Surrogate-model predictions

ML-r2SCAN+rVV10 run on ScAl₃(110) [Pm3̄m]/Rh₂S₃(100) [Pbcn] interface (remark: this method failed a lab check: work of separation) finished: work of interfacial separation = 2.45 J/m^2
ML-r2SCAN+rVV10 run on I4/mmm In(101) on P-3m1 ZrS2(0001) (remark: this method failed a lab check: work of separation) finished: work of interfacial separation = 0.54 J/m^2
ML-r2SCAN+rVV10 run on Sr(111)/ZrO₂(111) (baddeleyite structure) (remark: this method failed a lab check: a work of adhesion's change between two substrates) finished: work of separation (WoS) = 0.96 J/m^2
ML-r2SCAN+rVV10 run on SrNbO₃(100) [Pnma]/SiS₂(010) [Ibam] interface (remark: this method failed a lab check: work of separation) finished: work of interfacial separation = 0.89 J/m^2
ML-r2SCAN+rVV10 run on Fm-3m Pd(111) on Pn-3m Ag2O(100) (remark: this method failed a lab check: work of separation) finished: work of interfacial separation = 2.45 J/m^2
ML-r2SCAN+rVV10 run on Ca₂AsI(0001) [R3̄m]/Cu₃PSe₄(010) [Pmn2₁] interface finished: work of interfacial separation = 0.23 J/m^2
ML-r2SCAN+rVV10 run on LaPb₃(110) [Pm3̄m]/CuInS₂(110) [I4̄2d] interface (remark: this method failed a lab check: work of separation) finished: work of interfacial separation = 1.21 J/m^2
ML-r2SCAN+rVV10 run on Fm-3m Ag(110) on Im-3m W(110) finished: work of interfacial separation = 2.85 J/m^2
ML-r2SCAN+rVV10 run on Ag₃Sn(001) [Pmmn]/CaSb₂O₆(112̄0) [P3̄1m] interface (remark: this method failed a lab check: work of separation) finished: work of interfacial separation = 1.12 J/m^2
ML-r2SCAN+rVV10 run on Fd-3m PrMg2(111) on P42/mnm RuO2(101) finished: work of interfacial separation = 4.84 J/m^2
ML-r2SCAN+rVV10 run on ThSe(100) [Fm3̄m]/MoSe₂(0001) [P6₃/mmc] interface (remark: this method failed a lab check: work of separation) finished: work of interfacial separation = 0.51 J/m^2
ML-r2SCAN+rVV10 run on Im-3m Ta(100) on Cmcm ZrSi(010) finished: work of interfacial separation = 3.58 J/m^2
ML-r2SCAN+rVV10 run on Sr(0001) [P6₃/mmc]/Mg₂Sn(111) [Fm3̄m] interface (remark: this method failed a lab check: work of separation) finished: work of interfacial separation = 0.98 J/m^2
ML-r2SCAN+rVV10 run on Sc₃InN(100) [Pm3̄m]/BaS₃(001) [P4̄2₁m] interface (remark: this method failed a lab check: work of separation) finished: work of interfacial separation = 3.66 J/m^2
ML-r2SCAN+rVV10 run on TiSi(001) [Pnma]/MoP₂(021) [Cmc2₁] interface finished: work of interfacial separation = 2.45 J/m^2
ML-r2SCAN+rVV10 run on B₁₃C₂(0001) [R3̄m]/HoRh(111) [Pm3̄m] interface finished: work of interfacial separation = 4.1 J/m^2
ML-r2SCAN+rVV10 run on RhSi(111) [P2₁3]/ThRh₃(111) [Pm3̄m] interface finished: work of interfacial separation = 3.99 J/m^2
ML-r2SCAN+rVV10 run on Cmcm HfTe5(010) on P4/mbm Ta3B2(100) finished: work of interfacial separation = 1.59 J/m^2
ML-r2SCAN+rVV10 run on NiO(100) [Fm3̄m]/RbAu(110) [Pm3̄m] interface finished: work of interfacial separation = 0.63 J/m^2
ML-r2SCAN+rVV10 run on Bi₂Ir₂O₇(111) [Fd3̄m]/Y₃TaO₇(110) [C222₁] interface (remark: this method failed a lab check: work of separation) finished: work of interfacial separation = 2.09 J/m^2
ML-r2SCAN+rVV10 run on ScGe₂(010) [Cmcm]/MgH₂(110) [P4₂/mnm] interface (remark: this method failed a lab check: work of separation) finished: work of interfacial separation = 1.07 J/m^2
ML-r2SCAN+rVV10 run on NbSi₂(101̄0) [P6₂22]/BeF₂(011̄1) [P3₁21] interface (remark: this method failed a lab check: work of separation) finished: work of interfacial separation = 1.2 J/m^2
ML-r2SCAN+rVV10 run on ErMg(100) [Pm3̄m]/HfO₂(100) [Pca2₁] interface (remark: this method failed a lab check: work of separation) finished: work of interfacial separation = 2.15 J/m^2
ML-r2SCAN+rVV10 run on ThNi₂(101̄0) [P6/mmm]/Ta(100) [Im3̄m] interface finished: work of interfacial separation = 5.21 J/m^2